Estimates for ideal, clean interfaces

[ML-predicted r2SCAN+rVV10] Fm-3m ZrB12(100) on R-3m CdCN2(01-12) (remark: this method failed a lab check: work of separation): work of separation W_sep = 1.41 J/m^2
[ML-predicted r2SCAN+rVV10] P21/m Pt6Si5(001) on Pnma Li3PO4(100) (remark: this method failed a lab check: work of separation): work of separation W_sep = 0.57 J/m^2
[ML-predicted r2SCAN+rVV10] LaGaO3(001) (Pnma)/AlGaN2(100) (Pmc21) [wurtzite (11-20)] interface: work of separation W_sep = 2.29 J/m^2
[ML-predicted r2SCAN+rVV10] NiGe(101) (Pnma)/HfO2(110) (Fm-3m) interface (remark: this method failed a lab check: work of separation): work of separation W_sep = 1.32 J/m^2
[ML-predicted r2SCAN+rVV10] FePt(100) (P4/mmm)/CuAu3(111) (Pm-3m) interface: work of separation W_sep = 3.11 J/m^2
[ML-predicted r2SCAN+rVV10] P63/mmc Zr(0001) on F-43m ZnSe(110) (remark: this method failed a lab check: work of separation): work of separation W_sep = 2.33 J/m^2
[ML-predicted r2SCAN+rVV10] interface between Li(110) and NiSi(210) (remark: this method has passed no lab check, and failed one on pairs that react): work of separation W_sep = 2.4 J/m^2
[ML-predicted r2SCAN+rVV10] RuAl(110) on ZnAl2O4(001) (spinel structure) (remark: this method failed a lab check: a work of adhesion's change between two substrates): work of separation W_sep = 1.16 J/m^2
[ML-predicted r2SCAN+rVV10] ZrO2(100) (P42/nmc)/Ba4Sb2O(001) (I4/mmm) interface: work of separation W_sep = 1.23 J/m^2
[ML-predicted r2SCAN+rVV10] I4/mmm Ca4P2O(001) on F-43m HfPdSn(100): work of separation W_sep = 1.9 J/m^2
[ML-predicted r2SCAN+rVV10] R-3m Pt3Te4(0001) on P213 PdGa(100): work of separation W_sep = 1.07 J/m^2
[ML-predicted r2SCAN+rVV10] R3m NiS(11-20) on I4/mmm Ba2SnO4(001) (remark: this method failed a lab check: work of separation): work of separation W_sep = 0.57 J/m^2
[ML-predicted r2SCAN+rVV10] Zr2Si(101) (I4/mcm)/SrSe(100) (Fm-3m) interface (remark: this method failed a lab check: work of separation): work of separation W_sep = 1.23 J/m^2
[ML-predicted r2SCAN+rVV10] Ag(100) (Fm-3m)/BaAg5(0001) (P6/mmm) interface: work of separation W_sep = 2.04 J/m^2
[ML-predicted r2SCAN+rVV10] NdGa2(0001) (P6/mmm)/Ru(10-11) (P63/mmc) interface: work of separation W_sep = 4.16 J/m^2
[ML-predicted r2SCAN+rVV10] AlTi4N3(0001) (P63/mmc)/GaTe(20-1) (C2/m) interface (remark: this method failed a lab check: work of separation): work of separation W_sep = 1.95 J/m^2